Machine-learning estimates, not calculations

Ti3B4(001) (Immm)/Ca3SiO(100) (Pnma) stack / surrogate r2SCAN+rVV10 (remark: this method failed a lab check: work of separation) / interfacial work of separation 0.95 J m⁻²
Hf3Ge2(111) (P4/mbm)/Be(0001) (P6_3/mmc) stack / surrogate r2SCAN+rVV10 / interfacial work of separation 3.04 J m⁻²
GaP(111)B (F-43m)/RbErS2(0001) (R-3m) stack / surrogate r2SCAN+rVV10 / interfacial work of separation 0.58 J m⁻²
Y4C5(010) (Pbam)/PbTe(100) (Fm-3m) stack / surrogate r2SCAN+rVV10 (remark: this method failed a lab check: work of separation) / interfacial work of separation 1.29 J m⁻²
CuPd(110) on SrO(110) (rock salt structure) / surrogate r2SCAN+rVV10 (remark: this method failed a lab check: a work of adhesion's change between two substrates) / interfacial work of separation 1.51 J m⁻²
Sn(101) (I4_1/amd)/Mo2B(211) (I4/mcm) stack / surrogate r2SCAN+rVV10 / interfacial work of separation 2.66 J m⁻²
W(110) deposited on zircon-structured HfSiO4(101) / surrogate r2SCAN+rVV10 (remark: this method failed a lab check: a work of adhesion's change between two substrates) / interfacial work of separation 1.67 J m⁻²
Y2Si2O7(110) (C2/m)/Ba2ZnO3(001) (C2/c) stack / surrogate r2SCAN+rVV10 / interfacial work of separation 1.41 J m⁻²
ZrAl3(001) (I4/mmm)/FePt(101) (P4/mmm) stack / surrogate r2SCAN+rVV10 / interfacial work of separation 3.88 J m⁻²
YPt3(100) (Pm-3m)/Sn(101) (I4_1/amd) stack / surrogate r2SCAN+rVV10 / interfacial work of separation 3.31 J m⁻²
Hf2S(0001) (P6_3/mmc)/InBi(001) (P4/nmm) stack / surrogate r2SCAN+rVV10 / interfacial work of separation 2.25 J m⁻²
P63/mmc V2GaC(0001) on Fm-3m Pt(111) / surrogate r2SCAN+rVV10 / interfacial work of separation 7.25 J m⁻²